# ML estimates for materials that may not exist (not simulated directly)

Within ML-DFT (r2SCAN), a single Ir ↔ Mg site swap in IrMgBiO6 in P-31c (charge: 0) is found to have an energy required to interchange two atoms on nearby lattice sites of 1.8 eV.
In and Ta on each other's sites in Ta3InN2 in P63/mmc (charge: 0) was studied in ML-DFT (r2SCAN), where its energy required to interchange two atoms on nearby lattice sites equals 3.3 eV.
Within ML-DFT (r2SCAN), a single Cu ↔ As site swap in Cu4Hf3As4 in Immm (charge: 0) is found to have an energy required to interchange two atoms on nearby lattice sites of 1.6 eV.
Within ML-DFT (r2SCAN), a single Al ↔ Ge site swap in Ag3Fe3Al8Ba3Ge2 in Pbcm (charge: 0) is found to have an energy required to interchange two atoms on nearby lattice sites of 0.4 eV.
A single Hf ↔ C site swap in HfBaC3O9 in P-6c2 (charge: 0) was studied in ML-DFT (r2SCAN), where its energy required to interchange two atoms on nearby lattice sites equals 3.8 eV.
A single Hg ↔ Se site swap in Hg3Se4 in R-3m (charge: 0) was studied in ML-r²SCAN+rVV10, where its energy required to interchange two atoms on nearby lattice sites equals 1.1 eV.
A single Sn ↔ Pd site swap in SnPd2Ru in Fm-3m (charge: 0) was studied in ML-DFT (r2SCAN), where its energy required to interchange two atoms on nearby lattice sites equals 1.1 eV.
Within ML-DFT (r2SCAN), a single S ↔ Sn site swap in SnPt3K2S6 in R-3m (charge: 0) is found to have an energy required to interchange two atoms on nearby lattice sites of 3.5 eV.
Within ML-r²SCAN+rVV10, a single Si ↔ La site swap in La6Si2PB3 in C2/m (charge: 0) is found to have an energy required to interchange two atoms on nearby lattice sites of 4.2 eV.
Within ML-DFT (r2SCAN), Hf and Sc on each other's sites in Sc2HfN2 in R-3m (charge: 0) is found to have an energy required to interchange two atoms on nearby lattice sites of 0.4 eV.
Within ML-DFT (r2SCAN), a single Ta ↔ Sb site swap in Nb6Ta5Sb in Immm (charge: 0) is found to have an energy required to interchange two atoms on nearby lattice sites of -0.1 eV.
Within ML-DFT (r2SCAN), a single Ti ↔ Si site swap in Pd2Ti3Si3 in Cmcm (charge: 0) is found to have an energy required to interchange two atoms on nearby lattice sites of 2.2 eV.